# Surrogate-model predictions for possibly hypothetical materials

Formula	Theory	Remark	W_sep [J/m²]
Fm-3m Rh(111) on Pmmn Cu3Ge(100), fit 3	ML-r2SCAN+rVV10	this method failed a lab check	4.01